Machine-learning estimates, not calculations

{"compound": "As2Te3 (001) (C2/m) on top of KSmS2 (0001) (R-3m)", "method": "ML-estimated r2SCAN+rVV10", "work of separation [J/m²]": 0.28}
{"compound": "Sb2Te (0001) (P-3m1) on top of SrPd2 (110) (Fd-3m)", "method": "ML-estimated r2SCAN+rVV10", "work of separation [J/m²]": 1.73}
{"compound": "CuAl (001) (C2/m) on top of RbDyO2 (0001) (R-3m)", "method": "ML-estimated r2SCAN+rVV10", "remark": "this method failed a lab check: work of separation", "work of separation [J/m²]": 0.39}
{"compound": "Ni3P (110) (I-4) on top of ScNiSb (100) (F-43m)", "method": "ML-estimated r2SCAN+rVV10", "remark": "this method failed a lab check: work of separation", "work of separation [J/m²]": 2.43}